Estimates, from a fitted model

Columns: ML-estimated forbidden gap [eV]; ML-estimated Debye temperature Θ_D [K]; ML-estimated rigidity modulus [GPa]; ML-estimated melting point T_m [kelvins]; ML-estimated ion-clamped dielectric constant
PPtS: 1.2, 330, 53, 1300, 12.4
CsGdI4 (P2_1/c): 3.6, 110, 6.4, 930, 3.79
Ce3PS5Br2: 2.4, 240, 22, 1400, 5.2
YbTaS4: 1.7, 240, 28, 1600, 8.3
La0.4Sm0.6CuTeO: 2.1, 240, 30, 1700, 8.0
Cs0.7K0.3I: 5.8, 120, 6.5, 850, 2.91
Ti2Cd4I3: 1.4, 150, 16, 1000, 7.4
Zr0.4Hf0.6Tl2PbS4: 1.5, 180, 21, 1200, 9.2
GeTlSe2: 1.4, 140, 11, 770, 9.0
Eu2ZnSi2S6O: 2.6, 290, 26, 1400, 4.54
RbTl2CuI5: 2.1, 99, 6.2, 610, 5.1
Pb0.92Mn0.08Br2: 3.4, 120, 7.9, 670, 5.4
Tl4Sn5Se12: 1.2, 150, 12, 790, 9.2
Ti0.85Hf0.15S2: 0.78, 310, 28, 1400, 13.4
Fe1.95Ga0.05O3: 2.2, 580, 77, 1700, 6.6
Zn2CdP2: 1.1, 290, 31, 1200, 13.0
Rb6Ba3Zn6Sb6As2: 0.72, 190, 17, 1100, 8.8
Na2AgS3P: 2.9, 230, 12, 860, 4.52
AgScTe2: 0.79, 180, 20, 1300, 11.2
CuBaGeS4: 2.5, 250, 20, 1200, 5.3
Ca3.3Er0.7Bi3: 0.29, 190, 25, 1700, 12.4
Ga0.04In1.96S3: 2.2, 250, 23, 1300, 6.5
Na2EuSiO4: 2.8, 400, 38, 1500, 2.83
Te2F: 1.4, 180, 15, 730, 11.7